Surrogate-model predictions for possibly hypothetical materials (not first-principles results)

When Ta-Mg-O glass (cation ratio Ta:Mg = 69:31) is calculated with ML-r2SCAN+rVV10 (remark: a learned potential made the glass), the Young's modulus is 102 GPa.
When scandium-nitrogen glass (68 at.% Sc and 32 at.% N, ρ = 2.637 g/cm³) is calculated with ML-r2SCAN+rVV10 (remark: a learned potential made the glass), the Young's modulus is 132 GPa.
We ran ML-r2SCAN+rVV10 on lanthanum-antimony-selenium glass (43 at.% La, 27 at.% Sb and 30 at.% Se) (remark: a learned potential made the glass) and found that its Young's modulus is 47 GPa.
We ran ML-r²SCAN on non-crystalline cobalt-iron-boron (71 at.% Co, 17 at.% Fe and 12 at.% B) (remark: a learned potential made the glass; the modulus is about 15% above a fully relaxed glass's) and found that its Young's modulus is 164 GPa.
We ran ML-r2SCAN+rVV10 on Si-La-B-O glass (cation ratio Si:La:B = 59:28:13) (remark: a learned potential made the glass) and found that its Young's modulus is 64 GPa.
When amorphous Zn59In18Ge12Sn11 oxide is calculated with ML-r2SCAN+rVV10 (remark: a learned potential made the glass), the Young's modulus is 99 GPa.
We ran ML-r2SCAN+rVV10 on In-Ti-Sn-O glass (cation ratio In:Ti:Sn = 68:19:13) (remark: a learned potential made the glass) and found that its Young's modulus is 112 GPa.
When La-Zr-Bi-O glass (cation ratio La:Zr:Bi = 41:33:26) is calculated with ML-r2SCAN+rVV10 (remark: a learned potential made the glass), the Young's modulus is 78 GPa.
When amorphous Fe48Ta30La22 oxide is calculated with ML-r2SCAN+rVV10 (remark: a learned potential made the glass), the Young's modulus is 89 GPa.
We ran ML-r2SCAN+rVV10 on germanium-silicon-phosphorus-sulfur glass (55 at.% Ge, 9 at.% Si, 14 at.% P and 22 at.% S) (remark: a learned potential made the glass) and found that its Young's modulus is 62 GPa.
When Ti-Ge-Al-O glass (cation ratio Ti:Ge:Al = 42:34:24) is calculated with ML-r2SCAN+rVV10 (remark: a learned potential made the glass), the Young's modulus is 99 GPa.
We ran ML-r2SCAN+rVV10 on Nb/Ta-doped TiO2 glass (9 cation % Nb and 4 cation % Ta) (remark: a learned potential made the glass) and found that its Young's modulus is 118 GPa.